film of Ru(0001) on N-terminated ε-Fe2N-type Ta2N(0001); ML-r²SCAN+rVV10 (remark: this method failed a lab check); adhesion work (no more than twice the surface energy of the metal): 3.04 J m-2
film of Al(111) on ZrO2(100) (polar orthorhombic hafnia type); ML-r²SCAN+rVV10 (remark: this method failed a lab check); adhesion work (no more than twice the surface energy of the metal): 1.31 J m-2
film of Ni(001) on Si-terminated A15-type Mo3Si(110); ML-r²SCAN+rVV10 (remark: this method failed a lab check); adhesion work (no more than twice the surface energy of the metal): 4.33 J m-2
film of Ta(110) on Pb-terminated tetragonal perovskite-type PbTiO3(100); ML-r²SCAN+rVV10 (remark: this method failed a lab check); adhesion work (no more than twice the surface energy of the metal): 1.44 J m-2